Approximate values from a learned model for real and hypothetical materials (not calculations)

Q: What does ML-r²SCAN+rVV10 give for cubic Na8SiAs4 (Pm-3m, No. 221)?
A: The estimated band-gap deformation potential dE_g/d ln V is -2.01 eV.

Q: What does ML-r²SCAN+U give for monoclinic scandium vanadium tungsten oxide (ScVWO6) (C2/c, No. 15)?
A: The estimated band-gap deformation potential dE_g/d ln V is 2.14 eV.

Q: What does ML-DFT-r2SCAN give for Sr3Bi(LaO3)3 (R-3)?
A: The estimated band-gap deformation potential dE_g/d ln V is 0.35 eV.

Task: estimate the ML-DFT-r2SCAN result for monoclinic B4N2S3 (C2/m, No. 12).
Answer: estimated band-gap deformation potential dE_g/d ln V 2.59 eV

Task: estimate the ML-r²SCAN+U result for monoclinic Na7Ti8Mn3Sb2O26 (C2/m, No. 12).
Answer: estimated band-gap deformation potential dE_g/d ln V 2.38 eV

Q: What does ML-DFT-r2SCAN give for tetragonal nickel strontium titanium oxide (Ni4SrTi5O15) (P4/mmm, No. 123)?
A: The estimated band-gap deformation potential dE_g/d ln V is 0.70 eV.

Task: estimate the ML-r²SCAN+rVV10 result for triclinic MgGaAlTe3S (P1, No. 1).
Answer: estimated band-gap deformation potential dE_g/d ln V 1.35 eV

Task: estimate the ML-r²SCAN+rVV10 result for orthorhombic strontium yttrium telluride (SrY2Te4) (Cmcm, No. 63).
Answer: estimated band-gap deformation potential dE_g/d ln V 3.59 eV

Q: What does ML-DFT-r2SCAN give for monoclinic barium sodium strontium fluoride (BaNa8Sr3F16) (P2_1/c, No. 14)?
A: The estimated band-gap deformation potential dE_g/d ln V is -4.84 eV.

Task: estimate the ML-DFT-r2SCAN result for CaMg4S5 (C2/m).
Answer: estimated band-gap deformation potential dE_g/d ln V 0.41 eV

Task: estimate the ML-r²SCAN+rVV10 result for monoclinic CdCS3H6Br3 (C2/c, No. 15).
Answer: estimated band-gap deformation potential dE_g/d ln V 0.73 eV

Task: estimate the ML-DFT-r2SCAN result for monoclinic Zn3PdO2(BO3)2 (C2/m, No. 12).
Answer: estimated band-gap deformation potential dE_g/d ln V -1.96 eV

Q: What does ML-DFT-r2SCAN give for tetragonal ErTeF (P4/nmm, No. 129) (remark: 4f levels left out)?
A: The estimated band-gap deformation potential dE_g/d ln V is 2.90 eV.

Q: What does ML-DFT-r2SCAN give for tetragonal ErSeF (P4/nmm, No. 129) (remark: 4f levels left out)?
A: The estimated band-gap deformation potential dE_g/d ln V is 3.00 eV.

Q: What does ML-DFT-r2SCAN give for tetragonal silver copper vanadium oxide (AgCuVO4) (I-4, No. 82)?
A: The estimated band-gap deformation potential dE_g/d ln V is 0.72 eV.

Task: estimate the ML-DFT-r2SCAN result for monoclinic rubidium thallium selenide (RbTlSe3) (P2_1/c, No. 14).
Answer: estimated band-gap deformation potential dE_g/d ln V 0.68 eV